ML-r2SCAN+rVV10 gives CaHBr2 (C2/m) a mean electron mass of 0.99 electron masses.
ML-r2SCAN+rVV10 gives Al2MgTe2Se2 (P1) a mean electron mass of 0.37 electron masses.
ML-r2SCAN+rVV10 gives CaBe2Sr2Se5 (I-4m2) a mean electron mass of 0.48 electron masses.
ML-r²SCAN predicts that AgHg2GaS4 (I-42m) has a mean electron mass of 0.097 electron masses.
ML-r²SCAN predicts that Cd2VN3 (C2/c) has a mean electron mass of 0.91 electron masses.
ML-r2SCAN+rVV10 gives Li4HI5 (Cm) a mean electron mass of 1.05 electron masses.
ML-r2SCAN+rVV10 predicts that NpUCsO6 (P-3m1) has a mean electron mass of 8.6 electron masses.
ML-r²SCAN predicts that BaAs2O6 (P-31m) has a mean electron mass of 0.48 electron masses.
ML-HSE predicts that ordered Si0.75Sn0.25O2 (P42/mnm) has a mean electron mass of 0.42 electron masses.
ML-r²SCAN gives Hf3Mg3ScGa7N14 (P21) a mean electron mass of 0.33 electron masses.
ML-r²SCAN gives Be2B2O5 (P21) a mean electron mass of 0.74 electron masses.
ML-r²SCAN predicts that GaAgS2O8 (P4/ncc) has a mean electron mass of 0.52 electron masses.
ML-r2SCAN+rVV10 predicts that Sr7Na2O8 (R32) has a mean electron mass of 0.47 electron masses.
ML-r²SCAN gives LiN3 (R-3m) a mean electron mass of 1.27 electron masses.
ML-r²SCAN gives YPoF (Cmcm) a mean electron mass of 0.79 electron masses.
ML-r2SCAN+rVV10 gives Pb2NaRb3I8 (P213) a mean electron mass of 1.07 electron masses.
ML-r2SCAN+rVV10 gives BeGdCsS3 (Cmcm) a mean electron mass of 0.98 electron masses.
ML-r2SCAN+rVV10 predicts that TeRh8W3O24 (P21212) has a mean electron mass of 2.14 electron masses.
ML-r²SCAN predicts that NpNa3Te4 (P-421c) has a mean electron mass of 2.8 electron masses.
ML-r2SCAN+U predicts that PuCeCl6 (P-6) has a mean electron mass of 18.7 electron masses.
ML-r2SCAN+rVV10 predicts that TcHf2K6Cl13F5 (I4mm) has a mean electron mass of 24.1 electron masses.
ML-r²SCAN predicts that MgLi2F4 (R-3m) has a mean electron mass of 0.65 electron masses.
ML-HSE06 with spin-orbit coupling where it matters, over all directions gives GaHgCl5 (C2/c) (carriers: electrons) a mean electron mass of 0.58 electron masses.
ML-r2SCAN+U predicts that Co3Zn2H8 (P-1) has a mean electron mass of 1.39 electron masses.